# A fitted model's guesses for possibly hypothetical materials (not first-principles results)

Within ML-r²SCAN, Ni2AuSn (Fm-3m) is found to have an estimated band gap with SOC of 0.0 eV.
La$_{2}$Pt$_{4}$AlGe$_{3}$ (P$\bar{4}$m2) was studied in ML-r²SCAN, where its estimated band gap with SOC equals 0.0 eV.
Mn$_{2}$TiTe$_{6}$ (C2/m) was studied in ML-r2SCAN+rVV10, where its estimated band gap with SOC equals 0.0 eV.
Within ML-HSE06, CuGeF$_{6}$ (P$\bar{1}$) is found to have an estimated band gap with SOC of 4.6 eV.